Estimates from a network trained on simulations for possibly hypothetical materials.

Task: estimate the ML-r2SCAN+rVV10 result for orthorhombic lithium scandium aluminum selenide (Li₂ScAlSe₄) in #31.
Answer: formation energy -1.44 eV/atom